Tl2MgSnO6 in C2 / ML-r2SCAN+U / mh 3.03 m0
Mg2 P4 Si1 Ti1 in No. 82, titanium vacancy (V_{Ti}) / ML-HSE06 (remark: further charges may be stable) / trap level Et − Ev (+/0) 1.01 eV
NaCl-type NaI (110) on a tetragonal InGaP2 (112) [zincblende (110)] substrate / ML-r2SCAN+rVV10 with HSE06 band edges / ΔEv (NaI relative to InGaP2) -1.41 eV
Cl4 Cs10 Nb1 P1 S8 in No. 44, (100) facet / ML-r2SCAN / surface energy γ 0.17 J m-2